Estimates for ideal, clean interfaces

P63/mmc VP(10-10) on Fd-3m NdMg2(100) by estimated r2SCAN+rVV10 → work of separation 2.51 J/m²
In(101)/LaB6(111) interface by estimated r2SCAN+rVV10 (remark: this method has passed no lab check, and failed one on pairs that react) → work of separation 0.92 J/m²
Al(111) on V2O5(001) (shcherbinaite structure) by estimated r2SCAN+rVV10 (remark: this method failed a lab check: a work of adhesion's change between two substrates) → work of separation 2.5 J/m²
PtS(100) deposited on LaAsTe(101) by estimated r2SCAN+rVV10 → work of separation 1.43 J/m²
P63/mmc Nd(0001) on R-3m LiPb(11-20) by estimated r2SCAN+rVV10 → work of separation 1.47 J/m²
Ru(10-10) deposited on RbIO3(11-20) by estimated r2SCAN+rVV10 (remark: this method failed a lab check: work of separation) → work of separation 1.23 J/m²
P-421c Pd4S(100) on P-62m Pt2Ge(10-10) by estimated r2SCAN+rVV10 → work of separation 3.28 J/m²
LaPt2(100) deposited on Cu3TaS4(100) by estimated r2SCAN+rVV10 (remark: this method failed a lab check: work of separation) → work of separation 1.88 J/m²